This document contains no calculations or measurements, only machine-learned estimates of what each named method would give. Some random noise has been added.

In the ML-estimated HSE06 description of H occupying one O site and substitutional Bi on the O site side by side in hafnon, HfSiO4 (remark: all defects neutral), the defect-pair binding energy is about 0.0 eV.
[ML-estimated HSE06] The total binding energy for the SbBV complex in silicon (remark: all defects neutral) is about 2.2 eV.
We report the ML-estimated HSE06 cluster binding energy (isolated neutral vacancy and dopants minus the neutral cluster) for a complex of one vacancy and one Be and two In on adjoining lattice sites in silicon as 5.1 eV.
If ML-estimated r2SCAN is used for ZrGe2 (C49) on SiGe(001) with Ga substituting for Si at the interface (remark: an idealized interface), the resulting bulk-to-interface transfer energy (dopant energy at the best interface site minus that in the semiconductor) is -0.8 eV.
According to ML-estimated HSE06, the binding energy (drop in energy from two distant neutral defects to one neutral pair) for the nearest-neighbour pair of one Sn atom in place of a host Ge atom and the B_i defect in GeO2 (P3121) equals 1.9 eV.
The ML-estimated HSE06 result for the pairwise binding energy of the Bi-on-O substitution in the first coordination shell of the Hf interstitial in rock-salt MgO (remark: all defects neutral) is about 6.44 eV.
Note on the 1NN complex of an interstitial Cl atom with the Co_i defect in Si (Fd-3m) (remark: all defects neutral): pairwise binding energy with ML-estimated HSE06 is 0.9 eV.
The entry for an extra Li atom between lattice sites directly beside a single Nb interstitial in rock-salt MgO records the ML-estimated HSE06 defect binding energy (pair and separate parts all uncharged, positive means bound) as about 1.8 eV.
Question: For one Ru atom in an interstitial position located at the Si(001)/amorphous Ga0.7La0.3O1.5 boundary (remark: an idealized interface; a learned potential made the glass), what is the segregation energy per atom (most stable interface position minus a position inside the semiconductor) in ML-estimated r2SCAN? Answer: -0.2 eV.
The ML-estimated HSE06 prediction for the binding energy (separated minus paired, all defects neutral) of one La atom in place of a host Mo atom immediately neighbouring the S monovacancy in monolayer MoS2 is 2.5 eV.
